Surrogate-model predictions

Calculations on the Cu_i-K_i pair in monoclinic HfO2 with ML-predicted HSE06 (remark: shallow levels aren't counted) yield a (0/-2) level measured from the valence band maximum of 5.68 eV.
With surrogate HSE06, we obtain for the 1NN complex of Be at an interstitial site with a single Fe atom replacing Al in alpha-Al2O3 (remark: shallow levels aren't counted) a +2/+1 thermodynamic level (from VBM) of 2.69 eV.